Learned estimates of DFT results for known or invented materials.

crystal; space group; theory; effective mass of electrons [m_e]
Zr2Ni2GaBi; I-42d; ML-DFT (r2SCAN); 0.69